Estimates for ideal, clean interfaces

palladium silicide (0001) [P-62m] on cobalt distannide (100) [I4/mcm] / ML-estimated r²SCAN+rVV10 / work of separation: 2.27 J/m²
copper indium telluride (103) [I-42d] on indium arsenide (110) [F-43m] / ML-estimated r²SCAN+rVV10 / work of separation: 0.67 J/m²
Ti2AlC(0001) [P6_3/mmc] on Sr3P2O8(0001) [R-3m] / ML-estimated r²SCAN+rVV10 (remark: this method failed a lab check: work of separation) / work of separation: 0.65 J/m²
LaRh(010) [Cmcm] on NbIr(101) [P4/mmm] / ML-estimated r²SCAN+rVV10 / work of separation: 2.57 J/m²
gadolinium niobate (110) [C2/c] on boron subarsenide (01-12) [R-3m] / ML-estimated r²SCAN+rVV10 / work of separation: 1.84 J/m²
yttrium monosilicide (111) [Cmcm] on niobium pentoxide (001) [C2/c] / ML-estimated r²SCAN+rVV10 (remark: this method failed a lab check: work of separation) / work of separation: 1.47 J/m²
Pm-3m LaZn(100) on P21/m ZrS3(001) / ML-estimated r²SCAN+rVV10 (remark: this method failed a lab check: work of separation) / work of separation: 2.42 J/m²
tungsten monoboride (112) [I4_1/amd] on sodium chloride (100) [Fm-3m] / ML-estimated r²SCAN+rVV10 (remark: this method failed a lab check: work of separation) / work of separation: 0.48 J/m²
YZn(100) [Pm-3m] on tin(110) [I4_1/amd] / ML-estimated r²SCAN+rVV10 / work of separation: 2.48 J/m²
barium molybdate (001) [I4_1/a] on lead iodide (0001) [P6_3mc] / ML-estimated r²SCAN+rVV10 / work of separation: 0.24 J/m²
I4/mcm Zr2Ni(110) on Fd-3m LuRh2(111) / ML-estimated r²SCAN+rVV10 / work of separation: 5.28 J/m²
Zr5Al3C(10-10) [P6_3/mcm] on titanium disilicide (001) [Cmcm] / ML-estimated r²SCAN+rVV10 / work of separation: 3 J/m²
gallium arsenide (111)A [F-43m] on La2GeI2(0001) [R-3m] / ML-estimated r²SCAN+rVV10 / work of separation: 0.24 J/m²
tin dioxide (100) [P4_2/mnm] on calcium stannate (10-14) [R-3] / ML-estimated r²SCAN+rVV10 / work of separation: 1.62 J/m²
Cmcm InI(010) on Fm-3m PbS(100) / ML-estimated r²SCAN+rVV10 / work of separation: 0.38 J/m²
AuSn4(110) [Ccce] on Pt2Ge3(100) [Pnma] / ML-estimated r²SCAN+rVV10 / work of separation: 2.16 J/m²